Formula  Space group  Functional  Elastic constant (C66) [GPa]
Mg2La  Cmcm  ML-r2SCAN  21
V8Rh  I4/mmm  ML-r2SCAN  43
Y4PTe2S  P2/m  ML-r2SCAN+rVV10  51
SrMnSn  P4/nmm  ML-r2SCAN+rVV10  36